Machine-learning estimates, not calculations

| compound | method | remark | work of separation [J/m²] |
|---|---|---|---|
| Cmcm YSi(010) on Fm-3m Mg2Si(111) | ML-estimated r²SCAN+rVV10 | this method failed a lab check: work of separation | 1.47 |
| monoclinic NbAs2 (20-1) with a cubic NiSi2 (111) overlayer | ML-estimated r²SCAN+rVV10 | - | 1.81 |
| orthorhombic TiSi (210) with a tetragonal NbP (103) overlayer | ML-estimated r²SCAN+rVV10 | - | 2.36 |
| cubic BAs (100) with a cubic Co (100) overlayer | ML-estimated r²SCAN+rVV10 | this method failed a lab check: work of separation | 3.68 |
| P42/mnm MoO2(101) on P63/mmc Ru(10-11) | ML-estimated r²SCAN+rVV10 | - | 3.11 |
| cubic Ir3Ge7 (110) with a cubic Ag (111) overlayer | ML-estimated r²SCAN+rVV10 | - | 1.92 |
| trigonal MgBe2N2 (10-11) with a hexagonal Ru (0001) overlayer | ML-estimated r²SCAN+rVV10 | this method failed a lab check: work of separation | 1.58 |
| cubic ZrIr3 (111) with an orthorhombic Zr3AlN (001) overlayer | ML-estimated r²SCAN+rVV10 | - | 4.33 |
| Cr (110) coating on Sc-terminated ScB2 (11−21) | ML-estimated r²SCAN+rVV10 | this method has passed no lab check, and failed one on pairs that react | 2.7 |
| rhombohedral Pd20Te7 (11-20) with a cubic NbIr3 (100) overlayer | ML-estimated r²SCAN+rVV10 | - | 4.09 |
| orthorhombic LaGaO3 (110) with a hexagonal Ta2AlC (0001) overlayer | ML-estimated r²SCAN+rVV10 | this method failed a lab check: work of separation | 2.62 |
| Sr (001) coating on polar orthorhombic hafnia-structured ZrO2 (110) | ML-estimated r²SCAN+rVV10 | this method failed a lab check: a work of adhesion's change between two substrates | 1.21 |